Surrogate-model predictions

HfSiO4, Ta in interstitial configuration carrying total charge +3, zircon-type by ML-estimated HSE06 => migration barrier 1 eV
Al2O3, Cu_Al–V_Al pair [-5], θ-phase by estimated r2SCAN => migration enthalpy 2.1 eV